Machine-learning estimates, not calculations

## h-boron nitride [P6_3/mmc], H_{i}–Na_{i} pair
surrogate HSE06 hybrid DFT results
remark: shallow levels aren't counted
transition level ε(+2/0) measured from the VBM: 1.62 eV

## rutile titania [P4_2/mnm], C_{Ti}–Zr_{Ti} pair
ML-HSE06 hybrid DFT results
remark: shallow levels aren't counted
transition level ε(+2/+1) measured from the VBM: 0.37 eV

## HfO2 [Pca21], Mn on Hf's site next to a vacancy of Hf
surrogate HSE06 hybrid DFT results
remark: shallow levels aren't counted
transition level ε(-6/-7) measured from the VBM: 5.37 eV

## zinc-blende SiGe, Mg_{Si}–H_{i} pair, chemically ordered alloy
ML-predicted HSE06 hybrid DFT results
remark: shallow levels aren't counted
transition level ε(0/-1) measured from the VBM: 0.1 eV

## 2H-MoS2 [P63/mmc], B on Mo's site next to P on S's site
estimated HSE06 hybrid DFT results
remark: shallow levels aren't counted
transition level ε(-2/-3) measured from the VBM: 1.24 eV

## β-silicon nitride, Ba_{Si}–Ge_{Si} pair
estimated HSE06 hybrid DFT results
remark: shallow levels aren't counted
transition level ε(0/-1) measured from the VBM: 1.91 eV

## CaF2 [Fm-3m], C on F's site next to K on Ca's site
ML-predicted HSE06 hybrid DFT results
remark: shallow levels aren't counted
transition level ε(-2/-3) measured from the VBM: 7.3 eV

## wurtzite gallium(III) nitride [P6_3mc], C_{N}–Cu_{i} pair
estimated HSE06 hybrid DFT results
remark: shallow levels aren't counted
transition level ε(+1/0) measured from the VBM: 1.04 eV